ML-r2SCAN+rVV10 gives Rb4CdI6 (space group R-3c) a F_vib including zero-point energy at 50 K of 9.1 meV per atom.
ML-r2SCAN+U predicts that HfAl2TeO8 (space group Cmmm) has a F_vib including zero-point energy at 50 K of 81.0 meV per atom.
ML-r2SCAN+U predicts that CaVBr2O7 (space group #2) has a F_vib including zero-point energy at 50 K of 66.4 meV per atom.
ML-r2SCAN gives ordered LiSrSb0.75As0.25 (space group #6) a F_vib including zero-point energy at 50 K of 29.8 meV per atom.
ML-r2SCAN+U gives ZnFe(SbO4)2 (space group P21/m) a F_vib including zero-point energy at 50 K of 68.6 meV per atom.
ML-r2SCAN gives BeZn7Se8 (space group #216) a F_vib including zero-point energy at 50 K of 31.8 meV per atom.
ML-r2SCAN predicts that Y2AuSi2 (space group #12) has a F_vib including zero-point energy at 50 K of 32.8 meV per atom.
ML-r2SCAN gives Zn2GeO4 (space group Imma) a F_vib including zero-point energy at 50 K of 66.9 meV per atom.
ML-r2SCAN gives CaSn(PO4)2 (space group #161) a F_vib including zero-point energy at 50 K of 90.7 meV per atom.
ML-r2SCAN+rVV10 predicts that CaYAgTe3 (space group #11) has a F_vib including zero-point energy at 50 K of 18.9 meV per atom.
ML-r2SCAN gives ordered Al0.5Ga0.5BiO3 (space group #2) a F_vib including zero-point energy at 50 K of 61.3 meV per atom.
ML-r2SCAN gives Ca3B10Se2S16 (space group #1) a F_vib including zero-point energy at 50 K of 70.2 meV per atom.
ML-r2SCAN gives Sb3PdGaS7 (space group P63) a F_vib including zero-point energy at 50 K of 33.8 meV per atom.
ML-r2SCAN+rVV10 predicts that CsRhSe2 (space group #15) has a F_vib including zero-point energy at 50 K of 22.6 meV per atom.
ML-r2SCAN gives YGa2As2 (space group #124) a F_vib including zero-point energy at 50 K of 25.3 meV per atom.
ML-r2SCAN gives BiAl2O5 (space group #11) a F_vib including zero-point energy at 50 K of 75.7 meV per atom.
ML-r2SCAN gives MnTe3O8 (space group #166) a F_vib including zero-point energy at 50 K of 62.9 meV per atom.
ML-r2SCAN+rVV10 gives Rb2Ca2Br6Cl (space group P1) a F_vib including zero-point energy at 50 K of 16.7 meV per atom.
ML-r2SCAN predicts that MnGe (space group P213) has a F_vib including zero-point energy at 50 K of 30.1 meV per atom.
ML-r2SCAN+U predicts that Sr2GeCrO6 (space group #123) has a F_vib including zero-point energy at 50 K of 61.3 meV per atom.
ML-r2SCAN gives CaGa2As2 (space group R-3m) a F_vib including zero-point energy at 50 K of 29.5 meV per atom.
ML-r2SCAN predicts that BaGa2As2 (space group #166) has a F_vib including zero-point energy at 50 K of 25.2 meV per atom.
ML-r2SCAN gives ordered Zr0.375Ti2.625WN6 (space group #206) a F_vib including zero-point energy at 50 K of 75.5 meV per atom.
ML-r2SCAN predicts that ordered Mg0.125Zn0.875Se (space group #65) has a F_vib including zero-point energy at 50 K of 27.7 meV per atom.